Machine-learning estimates, not calculations

Task: estimate the ML-HSE result for a substitutional Li impurity at the Hf site neighboring a substitutional Sc impurity at the Hf site in ferroelectric orthorhombic hafnium oxide.
Answer: association energy (neutral defects, positive if bound) 0.96 eV